Estimates for ideal, clean interfaces

I4_122 cadmium diarsenide (100) deposited on Pnma lanthanum lutetium oxide (001) by ML-r2SCAN+rVV10 => interfacial work of separation 0.68 J/m2
Pm-3m YbHg(100) deposited on I-4 zinc aluminum selenide (001) by ML-r2SCAN+rVV10 (remark: this method failed a lab check: work of separation) => interfacial work of separation 2.03 J/m2
Fd-3m HfW2(111) deposited on F-43m zinc sulfide (110) by ML-r2SCAN+rVV10 (remark: this method failed a lab check: work of separation) => interfacial work of separation 2.71 J/m2
Tl(0001) on Sr-ended SrVO3(001) (cubic perovskite structure) by ML-r2SCAN+rVV10 (remark: this method has passed no lab check, and failed one on pairs that react) => interfacial work of separation 0.62 J/m2
F-43m AlAs(100) on I-4 ZnAl2Se4(100) by ML-r2SCAN+rVV10 => interfacial work of separation 1.16 J/m2
R-3c NdAlO3(01-12) on I-4 Cu2ZnSnS4(001) by ML-r2SCAN+rVV10 => interfacial work of separation 1.6 J/m2
Cmcm CaAg(010) deposited on I4/mmm diplatinum silicide (101) by ML-r2SCAN+rVV10 => interfacial work of separation 2.31 J/m2
copper(001) bonded to zirconium monosilicide (210) by ML-r2SCAN+rVV10 (remark: this method has passed no lab check, and failed one on pairs that react) => interfacial work of separation 3.04 J/m2
Pnma chrome carbide (101) deposited on Fm-3m iridium(100) by ML-r2SCAN+rVV10 => interfacial work of separation 5.63 J/m2
Pm-3m MgAg(110) on P-1 Mg2V2O7(010) by ML-r2SCAN+rVV10 (remark: this method failed a lab check: work of separation) => interfacial work of separation 1.04 J/m2
Fm-3m Co2MnSi(211) deposited on Fm-3m platinum(100) by ML-r2SCAN+rVV10 => interfacial work of separation 4.62 J/m2
I4/mmm TiAl3(001) on Pnma K2SO4(001) by ML-r2SCAN+rVV10 (remark: this method failed a lab check: work of separation) => interfacial work of separation 0.37 J/m2
CuZn(110) bonded to baddeleyite-type zirconia(001) by ML-r2SCAN+rVV10 (remark: this method failed a lab check: a work of adhesion's change between two substrates) => interfacial work of separation 0.89 J/m2
ruthenium aluminide (110) bonded to rutile-type germanium dioxide (101) by ML-r2SCAN+rVV10 (remark: this method failed a lab check: a work of adhesion's change between two substrates) => interfacial work of separation 2.85 J/m2
Pnma lanthanum rhodate (001) deposited on Pm-3m rubidium calcium fluoride (110) by ML-r2SCAN+rVV10 => interfacial work of separation 1.02 J/m2
Ccce AuSn4(001) deposited on P-3m1 Co2AlSi2(11-20) by ML-r2SCAN+rVV10 => interfacial work of separation 1.76 J/m2
Fm-3m titanium nitride (100) deposited on P2_1/m tantalum trisulfide (10-1) by ML-r2SCAN+rVV10 => interfacial work of separation 0.77 J/m2
Fm-3m nickel(111) deposited on I4/mmm TaNi2(110) by ML-r2SCAN+rVV10 => interfacial work of separation 4.81 J/m2
Cmcm Nb2B3(010) deposited on P-4m2 InGaP2(100) [zincblende (110)] by ML-r2SCAN+rVV10 (remark: this method failed a lab check: work of separation) => interfacial work of separation 2.73 J/m2
I4/mcm cobalt distannide (101) deposited on Immm cesium peroxide (011) by ML-r2SCAN+rVV10 (remark: this method failed a lab check: work of separation) => interfacial work of separation 0.37 J/m2
Cmcm BaPd(010) deposited on Pm-3m TmTl(111) by ML-r2SCAN+rVV10 => interfacial work of separation 1.32 J/m2
I4/mmm Gd2BiO2(001) deposited on Pm-3m VIr3(111) by ML-r2SCAN+rVV10 => interfacial work of separation 3.53 J/m2
I4/mmm calcium peroxide (001) deposited on P4_2/mnm zinc fluoride (110) by ML-r2SCAN+rVV10 => interfacial work of separation 0.63 J/m2
Fd-3m LuIr2(111) deposited on P6_3/mmc cobalt(0001) by ML-r2SCAN+rVV10 => interfacial work of separation 3.81 J/m2